Approximate values from a learned model for materials that may not exist (not calculations):

single-layer MoSe$_2$/Ni(100) interface
functional: ML-r2SCAN+rVV10
unrelaxed work of separation: 1.44 J/m²

single-layer SnSe$_2$/Cd(10$\bar{1}$0) interface
functional: ML-r2SCAN+rVV10
unrelaxed work of separation: 0.66 J/m²

monolayer ZrS2 on NbN(100)
functional: ML-r2SCAN+rVV10
unrelaxed work of separation: 1.72 J/m²

monolayer InSe on Ti(10-11)
functional: ML-r2SCAN+rVV10
unrelaxed work of separation: 5.21 J/m²

monolayer BiOBr on NbS2
functional: ML-r2SCAN+rVV10
unrelaxed work of separation: 0.23 J/m²

monolayer h-BN on Td-WTe2
functional: ML-r2SCAN+rVV10
unrelaxed work of separation: 0.25 J/m²

single-layer PtS$_2$/Sc(0001) interface
functional: ML-r2SCAN+rVV10
unrelaxed work of separation: 5.45 J/m²

single-layer BiOI/Tl(0001) interface
functional: ML-r2SCAN+rVV10
unrelaxed work of separation: 0.36 J/m²

single-layer antimonene/Mo(111) interface
functional: ML-r2SCAN+rVV10
unrelaxed work of separation: 4.08 J/m²

monolayer ZrSe3 on Mo(110)
functional: ML-r2SCAN+rVV10
unrelaxed work of separation: 3.31 J/m²

single-layer α-In$_2$Se$_3$ (octahedral In down)/Zn(10$\bar{1}$0) interface
functional: ML-r2SCAN+rVV10
unrelaxed work of separation: 0.52 J/m²

monolayer GeS on TiTe2
functional: ML-r2SCAN+rVV10
unrelaxed work of separation: 0.30 J/m²